Rough figures, taken from calculations and perturbed at random.

The entry for Hf dissolved in Ru at 550 K records the approximate r²SCAN E_seg at the most stable site as about -0.68 eV.
Entry for the N interstitial (N_i) in m-hafnia (remark: N_i can rearrange into a lower defect): approximate r²SCAN triple donor level (+2/+3) above Ev = 0.1 eV.
Approximate PBE0 | the N-Cu pair (N_O–Cu_i) in monoclinic hafnia | pairing energy (N_O⁻¹ + Cu_i⁺² -> (N_O–Cu_i)⁺¹, isolated defects minus complex) | 0.62 eV
Approximate r²SCAN+rVV10 work per unit area to separate the interface into two free surfaces for orthorhombic AlGaN2 (010) [wurtzite (10-10)] on top of cubic lead selenide (100): 1.1 J m⁻².
For the conduction band step from the substrate to the film for tetragonal BST50 (100) [perovskite (110)] on top of tetragonal InGaAs2 (112) [zincblende (110)], the approximate r²SCAN+rVV10 with HSE06 band edges value is about -0.74 eV.
The approximate HSE06 data give the change in the band offsets of In0.5Al0.5As relative to In0.5Ga0.5As for P in place of As at the interface of In0.5Al0.5As on In0.5Ga0.5As(001) (1.44×10¹⁴ per cm²) as about 0.02 eV.
The approximate r²SCAN+rVV10 with HSE06 band edges result for the conduction band step from the bottom layer to the top layer of a vertical molybdenum ditelluride/BiBrTe heterostructure of monolayers is about 1.12 eV.
Q: What is the approximate HSE06 metastable donor level (0/+1) below Ec for the F-P pair (F_O–P_Si) in zirconium orthosilicate (I41/amd)? A: 3.0 eV.
The approximate HSE06 number for the pairing energy (neutral pair from neutral constituents, isolated defects minus complex) of the Hf-vacancy pair (Hf_Al–V_O) in alpha-aluminum oxide is about 2.2 eV.
Density functional theory with approximate HSE06 puts the dopant segregation energy (interface minus Si bulk) for an interstitial O atom at the Si0.5Ge0.5-on-Si(110) interface (areal density 1.19 × 10¹⁴ cm⁻²) (remark: the alloy is an ordered stand-in) at about -0.2 eV.
Note on the Mg-Mg pair (Mg_Ti–Mg_Ti) in tetragonal STO (I4/mcm) (remark: sensitive to the host's soft mode; the perfect host can distort, which the reference lacks): metastable transition level (-4/-3) above Ev with approximate r²SCAN is 0.16 eV.
The predicted partition energy in Si0.5Ge0.5 relative to Ge for Sn in place of Ge or Si at the interface of Si0.5Ge0.5 on Ge(001) (1.55×10¹⁴ per cm²) (remark: the alloy is an ordered stand-in), using approximate r²SCAN, is 0.12 eV.
The approximate r²SCAN value of the pairing energy (C_O⁻² + F_O⁺¹ -> (C_O–F_O)⁻¹, isolated defects minus complex) for the C-F pair (C_O–F_O) in baddeleyite-type hafnia is about 0.56 eV.
The entry for P63/mmc Hf2S(0001) on Pnna BiTaO4(010) (remark: this method failed a lab check: a barrier's change between two metals on one substrate) records the approximate r²SCAN+rVV10 with HSE06 band edges Schottky barrier to the valence band as about 3.4 eV.
Using approximate r²SCAN, we find that the transition level (+1/+3) above Ev for the Si-Ti pair (Si_C–Ti_Si) in 4H-silicon carbide is about 0.21 eV.
For Tl dissolved in Ti at 600 K, the E_seg at the most stable site expected from approximate r²SCAN is -0.53 eV.
With exchange and correlation described by approximate r²SCAN (VASP, relaxed, force limit: 0.01, spin orbit: False), the change in electron Schottky barrier height for Sn for Si in plane 2 (site 4, with 1 Ti and 4 Si as neighbours) at a contact of amorphous Ti0.50Si0.50 on Si, sample 15 is about -0.01 eV.
This section concerns Hf in Cu at 600 K, whose grain boundary segregation free energy in approximate r²SCAN is about -0.73 eV.
